Rough figures, taken from calculations and perturbed at random.

Note on InAs on GaSb(001) with Cl incorporated interstitially at the interface (1.33×10¹⁴ cm⁻²): energy difference, bulk interstitial in InAs minus principal interface site with approximate r2SCAN meta-GGA is about 0.21 eV.
In the case of a bilayer with HfSe3 on top of SnS2, the electron barrier from SnS2 into HfSe3 from approximate r2SCAN+rVV10 with HSE06 band edges is about 0.26 eV.
For B on Be's site next to B on Be's site in wurtzite BeO (P63mc), approximate HSE06 hybrid DFT gives the metastable (2-/3-) triple acceptor level above the valence band as 8.07 eV.
System: the complex formed by the hydrogen interstitial and the oxygen self-interstitial in alpha-Al2O3 (R-3c, no. 167); functional: approximate HSE06 hybrid DFT; metastable (0/1-) acceptor level below the conduction band: 4.83 eV.
The approximate HSE06 hybrid DFT data give the metastable (3+/2+) triple donor level above the valence band for the complex formed by oxygen-site sulfur and the copper interstitial in monoclinic HfO2 (P2_1/c, no. 14) (remark: a level of S_O–Cu_i may be missing) as about 1.7 eV.
Estimated Em (3D) for vacancy-assisted diffusion of substitutional copper on cobalt sites in hcp Co (approximate r2SCAN meta-GGA): about 0.39 eV.
Evaluating the band offset shift (Al0.25Ga0.75N − GaN) for Sc replacing Al or Ga at the interface of Al0.25Ga0.75N grown on GaN(0001) (2.85×10¹⁴ cm⁻²) with approximate HSE06 hybrid DFT gives 0.00 eV.
The predicted hole barrier from WS2 into WTeS for a bilayer with WTeS on top of WS2 (remark: this method failed a lab check: barrier for holes), using approximate r2SCAN+rVV10 with HSE06 band edges, is 0.23 eV.
Property: band offset shift (In0.5Al0.5P − In0.5Ga0.5P); system: B substituting for Al, Ga or In at the In0.5Al0.5P/In0.5Ga0.5P(001) interface (1.55×10¹⁴ cm⁻²); approximate r2SCAN meta-GGA value: about -0.02 eV.
Approximate HSE06 hybrid DFT puts the energy with respect to the main interfacial site when replacing aluminum in the first atomic layer of Al0.5Ga0.5As for Si replacing Al or Ga at the interface of Al0.5Ga0.5As grown on GaAs(001) (1.56×10¹⁴ cm⁻²) at -0.1 eV.
Density functional theory with approximate HSE06 hybrid DFT puts the ΔEm for migration in the (0 0 1) plane for interstitial indium diffusion in 4H-SiC (singly positive) at about 3.57 eV.
With exchange and correlation described by approximate r2SCAN meta-GGA, the binding energy of the complex (positive = bound) for Te_P (q = +1) + Va_P (q = +1) -> (Te_P-Va_P) (q = +2) for the complex formed by phosphorus-site tellurium and a vacant phosphorus site in GaP (remark: Te_P–v_P can rearrange into a lower defect; v_P can rearrange into a lower defect) is about 0.2 eV.
